Machine-learning estimates, not calculations

ML-HSE06 run on orthorhombic HfO₂ (hafnium dioxide) in Pca2₁, indium substitutional on hafnium complexed with a nitrogen substitutional on oxygen finished: binding energy (positive if they attract) (In_Hf(-1) + N_O(0) → In_Hf–N_O(-1)) = 0.13 eV
ML-estimated HSE06 run on diamond cubic Si in Fd-3m, B on Si's site next to Pd on Si's site finished: binding energy (positive if they attract) (B_Si(-1) + Pd_Si(0) → B_Si–Pd_Si(-1)) = 0.1 eV